Estimates for ideal, clean interfaces

Within estimated r2SCAN+rVV10, Ni2Ge(100) deposited on V6Si5(010) is found to have a work of separation of 3.83 J m-2.
Ba2ZnSb2(110) deposited on Rb2Se3(110) was studied in estimated r2SCAN+rVV10, where its work of separation equals 0.55 J m-2.